None of the values below was calculated or measured; each is a machine-learned estimate of what the named method would yield. Some random noise has been added.

In the ML-hybrid DFT (HSE06) description of the Nb-Hf pair (Nb_i–Hf_i) in tetragonal tin(II) oxide, the binding energy (positive if they attract) (between neutral defects) is -0.08 eV.
Result for the (H_As–Cl_i) defect complex in zinc-blende boron monoarsenide, ML-hybrid DFT (HSE06) level, pairing energy for neutral pair from neutral constituents (positive = bound): about 5.08 eV.
Evaluating the binding energy (positive if they attract) (between neutral defects) for the (P_O–Si_O) defect complex in monoclinic zirconia (P21/c, #14) with ML-hybrid DFT (HSE06) gives 0.7 eV.
Entry for the (Cl_F + Br_F) complex in cubic CaF2: ML-hybrid DFT (HSE06) Eb (neutral defects, isolated defects minus complex) = about -0.5 eV.
ML-hybrid DFT (HSE06) binding energy of the complex for neutral defects (energy released on pairing) for a complex of a substitutional carbon impurity at the oxygen site and a substitutional tin impurity at the silicon site (C_{O}–Sn_{Si}) in hafnon (hafnium orthosilicate): about 0.5 eV.
The ML-hybrid DFT (HSE06) prediction for the binding energy (positive means attraction) for neutral defects of Mg on Ge's site next to Nb on Ge's site in rutile GeO2 (P42/mnm) is about 4.21 eV.
In ML-hybrid DFT (HSE06), the pair binding energy (> 0 is attractive) for neutral pair from neutral constituents associated with a defect pair of interstitial ruthenium and a tin dopant on a germanium site in α-quartz germanium(IV) oxide (P3121) is 1.1 eV.
Method: ML-hybrid DFT (HSE06); property: Eb (neutral defects, positive if bound); structure: a Ti dopant on an In site complexed with a Cu interstitial defect in CuAu-type In0.5Ga0.5As (chemically ordered alloy); value: about 0.9 eV.
For O on As's site next to interstitial B in CuAu-I ordered InGaAs2 (P-4m2, an ordered alloy), the binding energy of the complex (positive = bound) for neutral defects at the ML-hybrid DFT (HSE06) level of theory is 2.3 eV.
